Estimated by a model fitted to DFT

Task: estimate the ML-r2SCAN+rVV10 result for the P4₁32 Nb₃Al₂C (110)/Pm3̄m PdCu₃ (110) interface.
Answer: work of separation 4 J m-2

Task: estimate the ML-r2SCAN+rVV10 result for P63/mmc Ti3AlC2(0001) on Pm-3m HoHg(110).
Answer: work of separation 3 J m-2

Q: What does ML-r2SCAN+rVV10 give for the P4/nmm InBi (001)/Pm3̄m Ca₃SnO (100) interface (remark: this method failed a lab check: work of separation)?
A: The work of separation is 0.9 J m-2.

Task: estimate the ML-r2SCAN+rVV10 result for Fm-3m ZrB12(100) on Pna21 ZnGeN2(010) (remark: this method failed a lab check: work of separation).
Answer: work of separation 3.5 J m-2

Task: estimate the ML-r2SCAN+rVV10 result for Fm-3m Ir(110) on Pnma TiSi(001).
Answer: work of separation 4.7 J m-2

Q: What does ML-r2SCAN+rVV10 give for the Cmc2₁ Ag₂GeS₃ (110)/Immm CsS (011) interface?
A: The work of separation is 0.3 J m-2.

Task: estimate the ML-r2SCAN+rVV10 result for the Cmcm ZrSi₂ (010)/P4₂/mnm Ti₂N (110) interface.
Answer: work of separation 4.2 J m-2

Q: What does ML-r2SCAN+rVV10 give for the I4/mcm CuAl₂ (101)/Fm3̄m Pt (100) interface?
A: The work of separation is 4.9 J m-2.

Q: What does ML-r2SCAN+rVV10 give for the P6/mmm ZrB₂ (0001)/F4̄3m BeTe (111)B interface (remark: this method failed a lab check: work of separation)?
A: The work of separation is 2 J m-2.

Q: What does ML-r2SCAN+rVV10 give for the Fm3̄m YSe (100)/Pm3̄m Pd₃Sn (100) interface?
A: The work of separation is 2.7 J m-2.

Task: estimate the ML-r2SCAN+rVV10 result for the FeSi-structured RhSi (110)–Tl (0001) interface (remark: this method has passed no lab check, and failed one on pairs that react).
Answer: work of separation 1.4 J m-2

Q: What does ML-r2SCAN+rVV10 give for Fm-3m YH2(110) on Pm-3m MgAg(110)?
A: The work of separation is 1.4 J m-2.

Q: What does ML-r2SCAN+rVV10 give for the P4̄m2 CdZnTe₂ (100) [zincblende (110)]/R3̄m KBiS₂ (101̄4) interface?
A: The work of separation is 0.4 J m-2.

Task: estimate the ML-r2SCAN+rVV10 result for the Fd3̄m LaRu₂ (100)/Fm3̄m NaCl (110) interface (remark: this method failed a lab check: work of separation).
Answer: work of separation 0.7 J m-2

Task: estimate the ML-r2SCAN+rVV10 result for the Pa3̄ ZnSe₂ (100)/F4̄3m YNiBi (110) interface.
Answer: work of separation 2.1 J m-2

Task: estimate the ML-r2SCAN+rVV10 result for the C2/m NbTe₂ (101̄)/R3̄c GaF₃ (101̄4) interface (remark: this method failed a lab check: work of separation).
Answer: work of separation 0.5 J m-2

Q: What does ML-r2SCAN+rVV10 give for the Fm3̄m Pd (111)/I4/m Ti₅Se₄ (100) interface?
A: The work of separation is 2.3 J m-2.

Task: estimate the ML-r2SCAN+rVV10 result for the Pmmn CuTe (001)/Pm3̄m HoHg (111) interface.
Answer: work of separation 1.8 J m-2

Q: What does ML-r2SCAN+rVV10 give for the P3̄m1 CaCd₂As₂ (0001)/P3̄m1 Tm₂O₂S (0001) interface?
A: The work of separation is 0.7 J m-2.

Q: What does ML-r2SCAN+rVV10 give for Pm-3m LaSn3(110) on Fm-3m PrH2(111)?
A: The work of separation is 1.3 J m-2.

Task: estimate the ML-r2SCAN+rVV10 result for the Pbcn W₂C (101)/Im3̄m Na (110) interface.
Answer: work of separation 1.6 J m-2

Q: What does ML-r2SCAN+rVV10 give for R-3m Bi(0001) on I41md TaAs(103)?
A: The work of separation is 0.7 J m-2.

Task: estimate the ML-r2SCAN+rVV10 result for the P6₃/mmc Zr (0001)/Pm3̄m KHgF₃ (100) interface (remark: this method failed a lab check: work of separation).
Answer: work of separation 5.5 J m-2

Task: estimate the ML-r2SCAN+rVV10 result for the P4̄3m Cu₃NbSe₄ (100)/C2/m Al₂O₃ (100) interface.
Answer: work of separation 0.6 J m-2